Machine-learning estimates, not calculations

surrogate r2SCAN predicts that interstitial silicon (Si_i) diffusion in diamond-cubic germanium (q = -2) has a migration barrier of 0.71 eV. surrogate HSE06 gives a defect pair of chlorine replacing sulfur and carbon replacing zinc in zinc-blende ZnS an Eb (energy cost of separating the pair) for C_Zn^{+2} + Cl_S^{+1} ⇌ (C_Zn-Cl_S)^{+3} of -0.65 eV. ML-predicted r2SCAN predicts that V_Ag-mediated Zn_Ag diffusion in fcc elemental silver has a migration barrier of 0.59 eV. ML-estimated HSE06 predicts that Fe migration by the interstitial mechanism in Al2O3 in C2/m (θ-phase, charge 0) has a migration barrier of 0.13 eV. ML-estimated r2SCAN gives V_W-mediated Sb_W diffusion in bcc wolfram a migration barrier of 2.31 eV. ML-predicted HSE06 predicts that a defect pair of tellurium replacing oxygen and rhenium replacing hafnium in monoclinic hafnium dioxide has an Eb (energy cost of separating the pair) for Fermi level at the host's own trapped hole's level of -4.12 eV. estimated r2SCAN predicts that interstitial sulfur (S_i) diffusion in bulk 2H-tungsten(IV) selenide (q = +2) has a migration barrier of 1.09 eV. ML-estimated HSE06 gives a defect pair of a nickel interstitial defect and nitrogen replacing oxygen in rutile germanium oxide in P4_2/mnm, tetragonal an Eb (energy cost of separating the pair) for neutral pair from neutral constituents of 1.89 eV. ML-HSE06 predicts that a defect pair of a lithium interstitial defect and a carbon interstitial defect in cuprite (dicopper oxide) has an Eb (energy cost of separating the pair) for Fermi energy at mid-gap of 0.91 eV. ML-predicted HSE06 gives a defect pair of tin replacing zirconium and arsenic replacing oxygen in monoclinic zirconium oxide (remark: shallow levels aren't counted) a (+1/-1) charge transition level below the CBM of 2.81 eV. surrogate HSE06 predicts that a defect pair of a nickel interstitial defect and carbon replacing oxygen in wurtzite zinc(II) oxide in P6_3mc, hexagonal has an Eb (energy cost of separating the pair) for C_O^{0} + Ni_i^{+1} ⇌ (C_O-Ni_i)^{+1} of 1.07 eV. ML-predicted HSE06 predicts that Ba on Si's site next to interstitial Be in beta-Si3N4 in P63/m has an Eb (energy cost of separating the pair) for neutral pair from neutral constituents of 6.63 eV.